Estimates, from a fitted model

Columns: ML-estimated band-gap energy [eV]; ML-estimated static dielectric constant; ML-estimated incompressibility [GPa]; ML-estimated atomic volume Ω [Å³/atom]
Li₂CeBi₀.₂N₁.₈ is 1.7 26.4 89 13.09
RbMnSbSe₂.₁₇Te₀.₈₃ is 1.1 15.5 20.1 31.8
BiTlSe₃ is 0.66 57 33.0 28.1
K0.3Na0.7GdS2 is 3.7 12.8 45.5 24.2
Al₀.₉₅In₀.₀₅N is 5.4 9.5 202 10.68
Cl₅.₄I₀.₆TeTl₂ is 2.2 16.0 19.4 30.1
MoLi₃MgClO₅ is 4.4 6.4 46.7 13.54
CsZr₁.₂W₀.₈O₆ [Fd-3m] is 3.6 23.9 106 15.89